# A fitted model's guesses for known or invented materials

When B0.44C0.56:H glass (9 at.% H, mass density 2.449 g cm⁻³) is calculated with ML-r2SCAN+rVV10 (remark: a learned potential made the glass), the E is 322 GPa.

When the ditungsten carbide (101) (ζ-Fe2N type)/CuZn(110) interface is calculated with ML-r2SCAN+rVV10 (remark: this method failed a lab check), the work of separation W_sep is 3.18 J m⁻².

We ran ML-r²SCAN on the (100) facet of BaGeB2N4 (space group Pbca, no. 61) (from the bulk band edges) and found that its ionization energy is 3.89 eV.

When Zn2Al2La2Rb2Se9 (space group R3c, no. 161) is calculated with ML-r2SCAN+rVV10, the shear modulus μ is 16.6 GPa.

We ran ML-HSE06 on a learned potential's paths on Al migration by the vacancy mechanism in MgAl4SiP6 (space group P-421m) (charge: 3, path: the easiest) and found that its migration barrier E_m is 1.55 eV.

We ran ML-r²SCAN on CaO3 (space group Aea2) and found that its direction-averaged phonon thermal conductivity of the isotopically pure crystal at 300 K from the Boltzmann transport equation with r2SCAN is 3.13 W/(m·K).

When Ba3Ga2Tc4 (space group P-42m) is calculated with ML-r²SCAN, the room-temperature resistivity is 157 uOhm cm.

We ran ML-r²SCAN on PaCr3Na2N6 (space group C2/m, no. 12) and found that its plasma frequency ω_p is 1.12 eV.

We ran ML-r²SCAN on ZnAuCu4 (space group C2/m, no. 12) and found that its estimated band-gap energy is 0.00 eV.

We ran ML-HSE06 with spin–orbit coupling on Si1−xGex (x = 0.59375)/Si1−xGex (x = 0.84375) (substrate: Si0.5Ge0.5(001)) (remark: this method failed a lab check) and found that its ΔE_v (first layer relative to the second layer) is -0.27 eV.

When Li5CuO3 (space group Cccm) is calculated with ML-r2SCAN+rVV10, the estimated band-gap energy is 2.34 eV.

We ran ML-r²SCAN on the (331) facet of InCo2Ge (space group Fm-3m, no. 225) and found that its workfunction is 4.44 eV.

When the (01-12) facet of Sn4Pd2Ni (space group R-3m, no. 166) is calculated with ML-r²SCAN, the workfunction is 4.43 eV.

We ran ML-r2SCAN+rVV10 on Ge–Te–Se glass (13 at.% Ge, 54 at.% Te and 33 at.% Se) (remark: a learned potential made the glass) and found that its E is 17.1 GPa.

We ran ML-r²SCAN on Zn2MgO3 (space group P-3m1, no. 164) (remark: without LO-TO splitting) and found that its highest phonon wavenumber at q = 0 (without LO–TO splitting) is 570 cm^-1.

When a Pt2Ga3/zinc selenide (001) stack is calculated with ML-r2SCAN with HSE06 band edges (remark: this method failed a lab check), the Schottky barrier Φ_n is 1.02 eV.

We ran ML-r²SCAN on the (001) surface of KNa2Cu2AgAs2 (space group C2/m) and found that its ionization energy is 2.54 eV.

When Na15C6N4O40 (space group P1, no. 1) is calculated with ML-r²SCAN, the hole effective mass is 34 mₑ.

When Ga2Zn2Be3MnP10 (space group C2/c, no. 15) is calculated with ML-r2SCAN+rVV10, the estimated band-gap energy is 0.29 eV.

We ran ML-r²SCAN on SnPtSr2O6 (space group P-1, no. 2) (remark: without LO-TO splitting) and found that its highest phonon wavenumber at q = 0 (without LO–TO splitting) is 741 cm^-1.

When Ni16Fe2Ga3Ho6 (space group Cm, no. 8) is calculated with ML-r2SCAN+D4 (remark: 4f levels left out), the estimated band-gap energy is 0.00 eV.

We ran ML-r2SCAN+rVV10 with HSE06 band edges on the O self-interstitial (O_i) in Al2CuNaO4 (space group I-42m, no. 121) (remark: further charges may be stable) and found that its (+1/0) donor level above the valence band is 0.58 eV.

We ran ML-HSE06 on ordered K0.5Na0.5OH (space group P21/m, no. 11) and found that its estimated band-gap energy is 5.48 eV.

We ran ML-r2SCAN+U on the Fe–Y exchange defect in FeYF7 (space group P21/c, no. 14) (charge: 0) and found that its defect formation energy E_form of a closely spaced antisite pair is 2.69 eV.